Estimated by a model fitted to DFT

Within ML-predicted r²SCAN+rVV10, monoclinic MoO$_2$ (010)/tetragonal NbPd$_3$ (112) is found to have a work of separation of 2.07 J/m².